Estimates for ideal, clean interfaces

| Formula | Functional | Remark | Result |
|---|---|---|---|
| Pm-3m HfRu(100) on C2/c GdNbO4(110) | ML-predicted r2SCAN+rVV10 | this method failed a lab check: work of separation | separation work 2.16 J m⁻² |
| Fm-3m ScB12(110) on Pm-3m TmMg(110) | ML-predicted r2SCAN+rVV10 | - | separation work 4.07 J m⁻² |
| cubic LaRh₂ (111) grown on monoclinic MoO₂ (010) | ML-predicted r2SCAN+rVV10 | - | separation work 2.35 J m⁻² |
| cubic ThTe (110) grown on cubic NbRh₃ (111) | ML-predicted r2SCAN+rVV10 | - | separation work 3.13 J m⁻² |
| I4/mmm K2MgH4(001) on Fd-3m Ge(100) | ML-predicted r2SCAN+rVV10 | - | separation work 1 J m⁻² |
| tetragonal Ta₂B (001) grown on cubic InP (100) | ML-predicted r2SCAN+rVV10 | this method failed a lab check: work of separation | separation work 3.65 J m⁻² |
| rhombohedral Bi₃Se₄ (0001) grown on cubic BP (100) | ML-predicted r2SCAN+rVV10 | this method failed a lab check: work of separation | separation work 1.08 J m⁻² |
| cubic Pb (110) grown on TaN (112̄0) [P6̄m2] | ML-predicted r2SCAN+rVV10 | - | separation work 2.08 J m⁻² |
| Al3Sc(111) on Ta-ended Ta2N(0001) (ε-Fe2N structure) | ML-predicted r2SCAN+rVV10 | this method has passed no lab check, and failed one on pairs that react | ideal work of separation (W_sep) 4.47 J m⁻² |
| Ta₂O₅ (111) (B-type pentoxide type)/CuZn (110) interface | ML-predicted r2SCAN+rVV10 | this method failed a lab check: a work of adhesion's change between two substrates | ideal work of separation (W_sep) 0.66 J m⁻² |
| tetragonal SrHBr (001) grown on tetragonal MgGeP₂ (001) | ML-predicted r2SCAN+rVV10 | - | separation work 0.36 J m⁻² |
| HfO₂ (100) (polar orthorhombic hafnia structure)/Bi (0001) interface | ML-predicted r2SCAN+rVV10 | this method failed a lab check: a work of adhesion's change between two substrates | ideal work of separation (W_sep) 0.38 J m⁻² |
| tetragonal Ni₂B (101) grown on cubic ScNi₂ (100) | ML-predicted r2SCAN+rVV10 | - | separation work 4.05 J m⁻² |
| orthorhombic V₃B₄ (001) grown on cubic HfO₂ (111) | ML-predicted r2SCAN+rVV10 | this method failed a lab check: work of separation | separation work 2.3 J m⁻² |
| hexagonal Zr₅Al₃C (101̄0) grown on hexagonal MoP (101̄0) | ML-predicted r2SCAN+rVV10 | - | separation work 3.35 J m⁻² |
| hexagonal Tc (101̄1) grown on rhombohedral AgScO₂ (011̄2) | ML-predicted r2SCAN+rVV10 | this method failed a lab check: work of separation | separation work 2.24 J m⁻² |
| I41/a CaZnF4(112) on P-3m1 Er2O2Se(0001) | ML-predicted r2SCAN+rVV10 | - | separation work 1.44 J m⁻² |
| cubic Nb (111) grown on orthorhombic LaRh (010) | ML-predicted r2SCAN+rVV10 | - | separation work 2.47 J m⁻² |
| Fm-3m LaSe(100) on P63/mmc Zr(10-11) | ML-predicted r2SCAN+rVV10 | - | separation work 1.76 J m⁻² |
| hexagonal TiSe (101̄0) grown on cubic Li (100) | ML-predicted r2SCAN+rVV10 | - | separation work 1.3 J m⁻² |
| P42/mnm IrO2(110) on C2/m Sc2Si2O7(010) | ML-predicted r2SCAN+rVV10 | this method failed a lab check: work of separation | separation work 1.11 J m⁻² |
| cubic FeSi (110) grown on cubic DyNiSb (110) | ML-predicted r2SCAN+rVV10 | - | separation work 3.03 J m⁻² |
| Mo₂C (110) (ζ-Fe2N type)/Zr (0001) interface | ML-predicted r2SCAN+rVV10 | this method has passed no lab check, and failed one on pairs that react | ideal work of separation (W_sep) 4.81 J m⁻² |
| Pnma Ir2Si(100) on R-3m Ba3Nb2O8(01-12) | ML-predicted r2SCAN+rVV10 | this method failed a lab check: work of separation | separation work 1.23 J m⁻² |